Rough figures, taken from calculations and perturbed at random

Formula  Space group  Case  Functional  Result
diamond cubic Si  Fd-3m  C occupying one Si site and S on the Si sublattice side by side  approximate HSE06  equilibrium binding energy at the valence band's top 0.11 eV
HfO2  Pca21  substitutional N on the O site paired with substitutional Sc on the Hf site at nearest-neighbour distance  approximate HSE06  charge-conserving binding energy for N_O(+2) + Sc_Hf(-1) → N_O–Sc_Hf(+1) 0.93 eV